Estimates, from a fitted model

Columns: ML-estimated longitudinal sound velocity [km s⁻¹]; ML-estimated polycrystalline Young's modulus [GPa]; ML-estimated Debye characteristic temperature [kelvin]; ML-estimated formation enthalpy [eV per atom]
Cr1.1Cu2.22Se0.78 (chromium copper selenide) is 4.4 99 260 -0.17
Ca7Mg8Sb10 is 4.3 63 280 -0.87
LuFe0.06Ni0.94Sb (lutetium iron nickel antimonide) is 4.5 150 310 -0.89
Mn0.3Ni2.7S4 (manganese nickel sulfide) is 5.6 104 380 -0.48
Li0.99Cs0.01Cl is 5.2 49.7 400 -2.13
Ni-Ru compound NiRu2 is 6.2 355 490 0.06
Ti-V compound Ti0.05V0.95 is 6.1 105 390 -0.04
Li0.4Ag0.1GePb1.75S4 is 3.2 41.2 200 -0.56